Machine-learning estimates, not calculations

| Compound | Symmetry | System | Theory | Remark | Result |
|---|---|---|---|---|---|
| monoclinic HfO2 | P21/c | Li on Hf's site next to Sc on Hf's site | surrogate HSE06 | shallow levels aren't counted | -1/-2 thermodynamic level (from VBM) 1.42 eV |
| α-Al2O3 | - | C replacing an O atom paired with a vacancy on the Al site | ML-HSE06 | shallow levels aren't counted | thermodynamic charge transition level (-1/-3) from the valence band 4.65 eV |
| beta-Ga2O3 | C2/m | Y on Ga's site next to interstitial Cu | ML-estimated HSE06 | shallow levels aren't counted | transition level above valence band (+1/-1) 4.04 eV |